Task: estimate the ML-r2SCAN meta-GGA result for the NiSn/a-Al$_{2}$O$_{3}$ interface (remark: a learned potential made the glass; this method failed a lab check).
Answer: WF_eff 4.44 eV

Q: What does ML-r2SCAN meta-GGA give for triclinic ZnIn$_{14}$TcO$_{24}$ in P$\bar{1}$?
A: The modulus of rigidity (G) is 64 GPa.